Rough figures, taken from calculations and perturbed at random

1. α-quartz SiO2, 1NN complex of one Hf atom in place of a host Si atom with B substituting for Si: approximate HSE06 binding energy (positive if they attract) (B_Si(0) + Hf_Si(0) → B_Si–Hf_Si(0)) 0.18 eV